1. non-crystalline Hf$_{0.52}$Zr$_{0.2}$Nb$_{0.16}$Ta$_{0.12}$O$_{2.14}$: ML-r2SCAN+rVV10 (remark: a learned potential made the glass) Young's modulus 128 GPa
2. amorphous Ta59Ge20La18Al3 oxide: ML-r2SCAN+rVV10 (remark: a learned potential made the glass) Young's modulus 83 GPa
3. non-crystalline Te$_{0.53}$S$_{0.41}$Ni$_{0.06}$: ML-r2SCAN+rVV10 (remark: a learned potential made the glass) Young's modulus 18.4 GPa
4. non-crystalline Sc$_{0.63}$Al$_{0.19}$Ta$_{0.18}$O$_{1.68}$: ML-r2SCAN+rVV10 (remark: a learned potential made the glass) Young's modulus 134 GPa
5. non-crystalline Ta$_{0.57}$Hf$_{0.38}$Zr$_{0.05}$O$_{2.29}$: ML-r2SCAN+rVV10 (remark: a learned potential made the glass) Young's modulus 112 GPa
6. non-crystalline Sb$_{0.53}$Te$_{0.29}$S$_{0.18}$: ML-r2SCAN+rVV10 (remark: a learned potential made the glass) Young's modulus 23.1 GPa
7. non-crystalline Zr-N (30 at.% N, balance Zr): ML-r²SCAN (remark: a learned potential made the glass; the modulus is about 15% above a fully relaxed glass's) Young's modulus 139 GPa
8. a-Ni$_{0.83}$Mg$_{0.14}$In$_{0.03}$: ML-r²SCAN (remark: a learned potential made the glass; the modulus is about 15% above a fully relaxed glass's) Young's modulus 109 GPa
9. non-crystalline As$_{0.5}$Ga$_{0.33}$P$_{0.17}$: ML-r2SCAN+rVV10 (remark: a learned potential made the glass) Young's modulus 57 GPa
10. non-crystalline Zn$_{0.6}$Hf$_{0.29}$Zr$_{0.11}$O$_{1.4}$: ML-r2SCAN+rVV10 (remark: a learned potential made the glass) Young's modulus 111 GPa
11. non-crystalline Te$_{0.72}$Ge$_{0.23}$Sn$_{0.05}$: ML-r2SCAN+rVV10 (remark: a learned potential made the glass) Young's modulus 21.4 GPa
12. amorphous Si49Pb27Rb24 oxide: ML-r2SCAN+rVV10 (remark: a learned potential made the glass) Young's modulus 37.0 GPa